Estimates, from a fitted model

Columns: ML-estimated heat conductivity [W/m·K]; ML-estimated melting point [K]; ML-estimated energy of formation [eV/atom]
Sn0.63Ge0.37Se: 0.9 901 -0.40
AgGaSe1.5S0.5: 0.65 1116 -0.54
CuSbSCl2: 1.0 657 -0.65
Pbcn BaGe2N2O2: 4.0 1576 -1.5
SrEr2S4: 2.0 1965 -2.4
AgInSe0.4Te1.6: 0.77 1045 -0.33
P42/mnm Si0.92Ge0.08O2: 40 1627 -3.0
Ca5As8: 2.1 1432 -0.9
La2.8Y0.2AgGeS7: 0.9 1541 -1.7
Fm-3m Cs2TiH6: 1.8 822 -0.33
LaCuTe12SO28: 1.6 983 -1.3
K4Br2Se: 1.3 974 -1.7
K2Al2Cu3: 36 788 -0.05
Pm-3m LiCaF3: 3.8 1194 -3.8
Co0.99Zn0.01Cr2O4: 9 2365 -2.1
P-3m1 Mg2Ga2S5: 3.7 1330 -1.3